ML-r2SCAN+U+rVV10 gives RbGeVBr$_{6}$ (P312) a hole mass of 4.1 m₀.

ML-r²SCAN predicts that V2TaSb (Cmcm) has a Drude plasma energy ħΩ_p of 2.43 eV.

ML-r²SCAN predicts that the silicon–ruthenium anti-site defect pair in Ru$_{2}$Si$_{3}$ (P-4c2) (charge: 0) has a site-exchange energy for two neighboring atoms of 4.49 eV.

ML-r²SCAN gives a neutral manganese monovacancy in MnSn$_{12}$ (Im-3) (Mn-rich conditions) a formation energy of 0.75 eV.

ML-r²SCAN predicts that RuScAg₂O₅ (P1) has an estimated band gap of 0.51 eV.

ML-HSE06 + SOC gives GaSb/GeSn (Sn content 12.5%), pseudomorphic on GaAs(001) (remark: this method failed a lab check) a barrier height for holes going from the first layer to the second layer of 0.26 eV.

ML-r2SCAN+rVV10 predicts that amorphous Al oxynitride with 42% N (remark: a learned potential made the glass) has an elastic modulus (E) of 196 GPa.

ML-r2SCAN+rVV10 with HSE06 band edges predicts that the point defect F_Se in silver scandium aluminum selenide (Ag₂ScAlSe₄) (I4̄) (in the growth limit that most favours this defect) (remark: further charges may be stable) has a formation energy ΔE$_{f}$ with the Fermi level at the center of the bandgap of 1.93 eV.

ML-r2SCAN+U gives Ni$_{5}$SiO$_{8}$ (20-1) (C2/m) (from the bulk band edges) an ionization energy of 5.31 eV.

ML-r2SCAN with hybrid band edges gives a-Zn$_{2}$Y$_{2}$O$_{5}$ on top of 4H-SiC (remark: a learned potential made the glass; this method failed a lab check) a conduction band discontinuity (insulator relative to the semiconductor) of -0.91 eV.

ML-r²SCAN gives ScRh$_{2}$Zn (P4/mmm) a r2SCAN plasma frequency of 5.06 eV.

ML-r2SCAN+rVV10 predicts that monoclinic Pt$_{3}$Si(110) on top of hexagonal K$_{3}$Sb(0001) (remark: this method failed a lab check) has a W$_{sep}$ of 1.27 J/m^2.